None of the values below was calculated or measured; each is a machine-learned estimate of what the named method would yield. Some random noise has been added.

For a complex of Nb at an interstitial site and Ti at an interstitial site in diamond cubic Si (Fd-3m), the binding energy of the complex (neutral defects, energy cost of separating the pair) at the surrogate hybrid DFT (HSE06) level of theory is about 0.94 eV.
In surrogate hybrid DFT (HSE06), the binding energy (positive if they attract) (between neutral defects) associated with the zirconium-manganese pair (ZrGe–MnGe) in zinc blende SiGe (chemically ordered alloy) is 0.8 eV.
For the trapping energy (energy released when the neutral cluster binds one more neutral interstitial) for an extra niobium atom between lattice sites held at a vacancy decorated with three Se on adjacent substitutional sites in diamond-cubic Ge (Fd-3m), the surrogate hybrid DFT (HSE06) value is about 1.5 eV.
The table lists the surrogate DFT (r2SCAN) segregation energy (final minus initial energy as the dopant leaves the semiconductor interior for the best interface site) for one tellurium atom in place of a host Si atom placed at the ScZn-on-Si(001) interface (remark: an idealized interface) as about -2.9 eV.
Surrogate DFT (r2SCAN) interface segregation energy (referenced to the dopant inside the semiconductor, negative if the best interface site attracts it) for one oxygen atom in an interstitial position at the interface that Si(001) forms with Lu$_5$Si$_3$ (remark: an idealized interface): about -0.7 eV.
Q: What is the surrogate hybrid DFT (HSE06) Eb for neutral pair from neutral constituents (positive means attraction) for a nickel dopant on a silicon site complexed with a tungsten dopant on a silicon site in zircon (O4SiZr)? A: 2.6 eV.
For a system consisting of a single vanadium interstitial at the interface of Si(001) with an overlayer of VGe$_2$ (CrSi2 type) (remark: an idealized interface), the surrogate DFT (r2SCAN) energy of segregation (dopant at the optimal interface site minus dopant in the semiconductor) is about -2.2 eV.
In surrogate DFT (r2SCAN), the bulk-to-interface transfer energy (dopant energy at the best interface site minus that in the semiconductor) associated with the hafnium interstitial placed at the Hf$_2$Ni (relaxed from COD 1524523)-on-Si(001) interface (remark: an idealized interface) is about -2.9 eV.
In the surrogate hybrid DFT (HSE06) description of the complex formed by a vacant oxygen site and vanadium at an interstitial site in theta-Al₂O₃, the binding energy E_b (energy released on pairing) for neutral defects is 3.5 eV.
Note on a layer of Al(001) on a substrate of corundum-type Al$_2$O$_3$(0001) with carbon at a dose of 8.2e14 cm^-2 sandwiched between them (remark: not checked against measurements): interfacial work of separation with surrogate DFT (r2SCAN) is about 0.8 J/m2.
Note that the surrogate DFT (r2SCAN) work of separation for the NiAl(110)/Al-terminated Ti$_2$AlC(0001) stack with nitrogen at a dose of 4.5e14 cm^-2 between the layers (remark: not checked against measurements) is 1.4 J/m2.
Result for a film of Pb(111) on B-terminated TaB$_2$(0001) with manganese at a dose of 2.7e14 cm^-2 at the interface (remark: not checked against measurements), surrogate DFT (r2SCAN) level, film-substrate work of separation (including relaxation, with the impurity remaining on the surface where it is more stable): 1.4 J/m2.
As for an interface between HfMo$_2$ and SiGe(001) containing an interstitial tantalum atom (remark: an idealized interface), the bulk-to-interface segregation energy with surrogate DFT (r2SCAN) comes out at -3.3 eV.
Density functional theory with surrogate hybrid DFT (HSE06) puts the pair binding energy for neutral defects (> 0 is attractive) for a complex of an interstitial zirconium atom and an indium substitutional on magnesium in magnesium oxide at 1.9 eV.
The entry for ε-TaN-type TaN(11$\bar{2}$0) coated with NiAl(110), with 2.9 atoms/nm² of fluorine at the boundary (remark: this method has passed no lab check, and failed one on pairs that react) records the surrogate r2SCAN+rVV10 relaxed work of adhesion as 1.2 J/m2.
Surrogate hybrid DFT (HSE06) puts the binding energy (positive means attraction) for neutral defects for Se on Si's site next to interstitial W in zinc-blende SiGe (F-43m, an ordered alloy) at 0.3 eV.
Q: What is the surrogate DFT (r2SCAN) minimum segregation energy (interface minus semiconductor interior, at the most favourable site) for an interstitial hafnium atom sitting between the a-Si$_{0.9}$Ge$_{0.1}$O$_2$ film and the Si(001) surface (remark: an idealized interface; a learned potential made the glass)? A: -1.85 eV.
The surrogate hybrid DFT (HSE06) complex binding energy (neutral defects, > 0 is attractive) for a hafnium interstitial complexed with a copper interstitial (Hf_i–Cu_i) in diamond cubic Si is 0.9 eV.
